Estimates, from a fitted model

Columns: ML-estimated thermal conductivity [W/(cm K)]; ML-estimated atomic volume [Å³]; ML-estimated bulk modulus [gigapascals]; ML-estimated melting point [kelvin]
Ni3Sb4O3: 0.24 15.6 108 1300
LiCaF3: 0.038 11.1 75 1200
MgAl1.98Cr0.02O4: 0.13 9.4 198 2300
Hg<sub>0.9</sub>Cd<sub>0.1</sub>Te: 0.009 34 43.6 900
InSb0.96As0.04: 0.080 34 47.1 810
Te<sub>0.37</sub>Se<sub>0.63</sub>: 0.015 28 18.8 620
Sn<sub>3</sub>NiP<sub>4</sub>: 0.15 20 79 890
YCd<sub>3</sub>P<sub>3</sub> (P6<sub>3</sub>/mmc, hexagonal): 0.031 23 64 1300